Estimates for ideal, clean interfaces

compound  method  remark  ideal work of separation [J/m2]
cubic GeTe (100) covered by Ti₃AlN (110)  estimated r2SCAN+rVV10  this method failed a lab check: work of separation  3.66
fcc Co (100) covered by tetragonal MoO₂ (001)  estimated r2SCAN+rVV10  -  2.51
La₂BiO₂ (101) covered by Mo₂B (001)  estimated r2SCAN+rVV10  -  2.27
HfPdSn (100) covered by YInO₃ (101̄0)  estimated r2SCAN+rVV10  -  2.31
CaNb₂O₆ (100) covered by Zr₃O (101̄1)  estimated r2SCAN+rVV10  this method failed a lab check: work of separation  1.94
Bi₂O₂Se (101) covered by FeNi (101)  estimated r2SCAN+rVV10  this method failed a lab check: work of separation  1.47
TiAl (101)/TaN-terminated ε-TaN-type TaN (112̄1) interface  estimated r2SCAN+rVV10  this method has passed no lab check, and failed one on pairs that react  3.24
PdCu₃ (100) covered by PaAs (100)  estimated r2SCAN+rVV10  -  2.88
AlNbO₄ (001) covered by VN (100)  estimated r2SCAN+rVV10  this method failed a lab check: work of separation  0.96
Fm-3m ErAs(100) on Pm-3m SrMg(100)  estimated r2SCAN+rVV10  -  1.45
Ta₂Si (112) covered by AlTi₄N₃ (0001)  estimated r2SCAN+rVV10  -  4.75
Ir (111) covered by SrRuO₃ (010)  estimated r2SCAN+rVV10  -  2.71
I4/mcm Hf2Ge(112) on P42/mnm Ti2N(210)  estimated r2SCAN+rVV10  -  3.72
C2/m TaAs2(20-1) on P63/m PrBr3(10-10)  estimated r2SCAN+rVV10  this method failed a lab check: work of separation  0.29
NbGe₂ (0001) covered by YZn (100)  estimated r2SCAN+rVV10  -  2.98
Fm-3m MgS(100) on C2/m As2Te3(001)  estimated r2SCAN+rVV10  -  0.29